Estimates for ideal, clean interfaces

When Pd(100) (Fm-3m) with a TiSe₂(0001) (P-3m1) overlayer is calculated with ML-estimated r²SCAN+rVV10, the work of separation is 1.67 J/m^2.
We ran ML-estimated r²SCAN+rVV10 on HfN(110) with a Ga(010) overlayer (remark: this method has passed no lab check, and failed one on pairs that react) and found that its work of separation is 2.59 J/m^2.
When CsS(101) (Immm) with a TaSe₃(10-2) (P2₁/m) overlayer is calculated with ML-estimated r²SCAN+rVV10 (remark: this method failed a lab check: work of separation), the work of separation is 0.36 J/m^2.
When Pnma Ni2Ge(100) on Pm-3m MgAu(100) is calculated with ML-estimated r²SCAN+rVV10, the work of separation is 2.47 J/m^2.
When Li(110) (Im-3m) with a MnAl(201) (P4/mmm) overlayer is calculated with ML-estimated r²SCAN+rVV10, the work of separation is 1.89 J/m^2.
We ran ML-estimated r²SCAN+rVV10 on Fm-3m Ir(100) on P-3m1 HfSe2(0001) (remark: this method failed a lab check: work of separation) and found that its work of separation is 1.26 J/m^2.
We ran ML-estimated r²SCAN+rVV10 on Ta₂N(11-2-1) (P-31m) with a Ni(100) (Fm-3m) overlayer and found that its work of separation is 4.73 J/m^2.
When Fd-3m Si(100) on P21/c LaTaO4(100) is calculated with ML-estimated r²SCAN+rVV10, the work of separation is 1.02 J/m^2.
When Sc₂Te₃(001) (Fddd) with a CaZrO₃(100) (Pnma) overlayer is calculated with ML-estimated r²SCAN+rVV10, the work of separation is 1.43 J/m^2.
We ran ML-estimated r²SCAN+rVV10 on TiB(101) with a Fe(110) overlayer (remark: this method has passed no lab check, and failed one on pairs that react) and found that its work of separation is 4.44 J/m^2.
When Pm-3m NbO(100) on Fd-3m ZnRh2O4(100) is calculated with ML-estimated r²SCAN+rVV10 (remark: this method failed a lab check: work of separation), the work of separation is 4.5 J/m^2.
When C(100) (Fd-3m) with a CdZnTe₂(100) (P-4m2) [zincblende (110)] overlayer is calculated with ML-estimated r²SCAN+rVV10, the work of separation is 2.82 J/m^2.
When Zr₃Al₃C₅(0001) (P6₃/mmc) with a NbP(001) (I4₁md) overlayer is calculated with ML-estimated r²SCAN+rVV10, the work of separation is 2.98 J/m^2.
When Na₂Se(110) (Fm-3m) with a Mo₅Si₃(110) (I4/mcm) overlayer is calculated with ML-estimated r²SCAN+rVV10 (remark: this method failed a lab check: work of separation), the work of separation is 1.18 J/m^2.
We ran ML-estimated r²SCAN+rVV10 on HfSi₂(001) (Cmcm) with a TbHg(111) (Pm-3m) overlayer and found that its work of separation is 2.5 J/m^2.
When GeTe(11-20) (R3m) with a BaCeO₃(010) (Pnma) overlayer is calculated with ML-estimated r²SCAN+rVV10, the work of separation is 0.76 J/m^2.